Estimates, from a fitted model

Columns: ML-estimated band gap [eV]; ML-estimated highest phonon frequency [meV]; ML-estimated Debye temperature [kelvins]
Cd9CaKAs7 is 0.52, 25.7, 205
Pr3Eu2Tl3Se8 is 1.45, 20.9, 175
Sr0.08Ca0.92FeF5 is 3.94, 77.9, 396
P3m1 CdAgScAs2 is 0.50, 30.7, 240
As0.96In0.04S0.15 is 1.14, 42.1, 217
Fe4Zn3DyO12 is 1.28, 82.0, 548
CuI2 is 1.48, 22.8, 134
CeNa2P2S7 is 2.31, 73.6, 246
Mg0.52Sn0.48O is 2.64, 75.6, 362
Gd11.88Y0.12SnO20 is 5.33, 79.8, 386
CeSr8Rb2P6O10 is 1.93, 94.1, 318
Cu2EuBaSe4 is 1.31, 26.8, 208
Cd0.37Hg1.63GeSe4 is 1.35, 35.1, 170
PbTe0.5Se0.35S0.045Ni0.105 is 0.32, 19.7, 153
Rb1.25Cr0.3625Bi6.8875Pb3.5Se15 is 0.49, 23.0, 161
BaTaPO2 is 1.06, 75.6, 352